Task: estimate the ML-r2SCAN meta-GGA result for Au₄GaBi [#139].
Answer: Im ε_inter at ħω = 1.5 eV 30.5

Task: estimate the ML-r²SCAN+U result for the neutral N vacancy (V_N) in NSbO₅ [#15].
Answer: change in total cell magnetization due to one vacancy 0.997 Bohr magnetons